All results below come from a machine-learned surrogate that estimates what the named method would give; none is a calculation or measurement. Some random noise has been added.

Estimated binding energy (positive if they attract) (between neutral defects) for interstitial B next to interstitial B in cubic Sc2O3 (Ia-3) (ML-predicted HSE06 hybrid DFT): about 0.89 eV.
For a system consisting of a substitutional scandium impurity at the germanium site next to a vanadium interstitial defect in zinc-blende SiGe (ordered alloy), the ML-predicted HSE06 hybrid DFT Eb for neutral defects (energy released on pairing) is about 1.89 eV.
Within the ML-predicted r2SCAN meta-GGA approximation, the interfacial work of separation (both surfaces relaxed, impurity retained by the one that binds it more strongly) for TiN(001) in contact with ThO2(110) (fluorite structure) across an interface containing a sheet density of 1.1e15 B atoms per cm² (remark: not checked against measurements) takes the value 0.62 J/m².
The predicted association energy for neutral pair from neutral constituents (positive means attraction) for vanadium on the Si site next to interstitial Zn in 3C-carborundum (F-43m), using ML-predicted HSE06 hybrid DFT, is about 1.4 eV.
Question: For the (Sc_{i}–Fe_{i}) defect complex in gallium arsenide, what is the binding energy of the complex for neutral pair from neutral constituents (positive = bound) in ML-predicted HSE06 hybrid DFT? Answer: about 1.5 eV.
Note that the ML-predicted HSE06 hybrid DFT pairing energy (neutral defects, energy released on pairing) for Ga on Si's site next to Re on Si's site in diamond cubic Si (Fd-3m) is about 0.10 eV.
For a system consisting of an interface holding an amount of N equivalent to 1/2 ML between Rh(001) and SiO2(0001) (quartz structure) (remark: not checked against measurements), the ML-predicted r2SCAN meta-GGA relaxed separation work (lower of the values for leaving the impurity on the film or on the substrate) is about 0.15 J/m².
For one C atom in an interstitial position at the buried interface of MoNi3-covered Si(110) (remark: an idealized interface), the ML-predicted r2SCAN meta-GGA dopant segregation energy (best interface site relative to the semiconductor interior, negative if the interface is preferred) is -1.76 eV.
For substitutional Sb at the Ag/Ge(111) interface (remark: an idealized interface), we find the ML-predicted r2SCAN meta-GGA segregation energy to be about -1.27 eV.
For the Al(001)/Ti-terminated TiB2(0001) (aluminium diboride structure) stack with 12.6 atoms/nm² of Mg between the layers (remark: this method has passed no lab check, and failed one on pairs that react), we find the ML-predicted r2SCAN+rVV10 work of separation (relaxed separated slabs minus the joined interface, per unit area, with the impurity on its preferred side) to be 1.92 J/m².
System: the complex formed when an extra Zr atom between lattice sites joins the B2V complex in diamond cubic Si; functional: ML-predicted HSE06 hybrid DFT; interstitial trapping energy (energy before capture minus energy after, neutral charge states throughout): 4.6 eV.
